# Approximate values from a learned model for known or invented materials

Q: What does ML-DFT (r2SCAN) give for a neutral Sn vacancy in NiSn in Pnma (Sn-rich)?
A: The formation energy E_f is 2.28 eV.

Q: What does ML-r2SCAN+rVV10 give for a neutral As vacancy in Al1 As2 Cu3 in I-42d (As-rich)?
A: The formation energy E_f is 2.01 eV.

Q: What does ML-r2SCAN+rVV10 give for a neutral Ag vacancy in Ag1 As2 Sc3 Te2 in P-4m2 (Ag-rich)?
A: The formation energy E_f is -0.02 eV.

Q: What does ML-r2SCAN+rVV10 give for a neutral In vacancy in Sr2InSe4 in P-1 (In-rich)?
A: The formation energy E_f is 3.12 eV.

Q: What does ML-DFT (r2SCAN) give for a neutral Ru vacancy in Ge1 Ru1 Y2 in P2_1/m (Ru-rich)?
A: The formation energy E_f is 1.02 eV.

Task: estimate the ML-DFT (r2SCAN) result for a neutral Sc vacancy in NaScS2 in I-42d (Sc-rich).
Answer: formation energy E_f 8.02 eV

Q: What does ML-DFT (r2SCAN) give for a neutral Ni vacancy in NiPtBi4 in P2/m (Ni-rich)?
A: The formation energy E_f is 0.62 eV.

Q: What does ML-r2SCANh give for a neutral Se vacancy in Ga2 In1 Se4 in Imm2 (Se-rich)?
A: The formation energy E_f is 2.02 eV.

Task: estimate the ML-DFT (r2SCAN) result for a neutral Mg vacancy in Cd1 Mg2 S3 in Fdd2 (Mg-rich).
Answer: formation energy E_f 6.18 eV

Task: estimate the ML-DFT (r2SCAN) result for a neutral S vacancy in RbNbNiS3 in P21/m (S-rich).
Answer: formation energy E_f 3.03 eV

Task: estimate the ML-DFT (r2SCAN) result for a neutral In vacancy in Au2 In3 Mg3 Rh1 in P-62m (In-rich).
Answer: formation energy E_f 1.17 eV

Task: estimate the ML-DFT (r2SCAN) result for a neutral N vacancy in alpha-beryllium nitride (N-rich).
Answer: formation energy E_f 5.96 eV